Estimates from a network trained on simulations for materials that may not exist (not first-principles results)

At the ML-r2SCAN level, Y2MnPt4Al3 (P-4m2) shows a SOC-corrected cohesive energy of 5.39 eV/atom.

According to ML-r²SCAN+rVV10, CsAgHgTe2 (C2/m) has a SOC-corrected cohesive energy of 2.35 eV/atom.

According to ML-r2SCAN, KAl4Cu15Pd3 (C2/m, No. 12) has a SOC-corrected cohesive energy of 3.90 eV/atom.

At the ML-r²SCAN+rVV10 level, Ba6Tl3ZnHg33Pd2 (Fmmm) shows a SOC-corrected cohesive energy of 1.81 eV/atom.

At the ML-r²SCAN+rVV10 level, Ge4H4Cl15F5 (Pccn, No. 56) shows a SOC-corrected cohesive energy of 3.07 eV/atom.

According to ML-r2SCAN, MgAc2Ge (R3m, No. 160) has a SOC-corrected cohesive energy of 3.47 eV/atom.

At the ML-r2SCAN level, LaWSc (P4/nmm, No. 129) shows a SOC-corrected cohesive energy of 5.07 eV/atom.

At the ML-r2SCAN level, La2Zn2Ga (Cmmm, No. 65) shows a SOC-corrected cohesive energy of 3.15 eV/atom.

At the ML-r2SCAN level, Ta3CoN (Cmcm, No. 63) shows a SOC-corrected cohesive energy of 7.09 eV/atom.

According to ML-r2SCAN, MgIrZn2 (Pm) has a SOC-corrected cohesive energy of 3.01 eV/atom.

At the ML-r²SCAN+rVV10 level, TlZnCdBr5 (C2/c, No. 15) shows a SOC-corrected cohesive energy of 2.36 eV/atom.

According to ML-r2SCAN, Fe2PdMn (F-43m, No. 216) has a SOC-corrected cohesive energy of 4.18 eV/atom.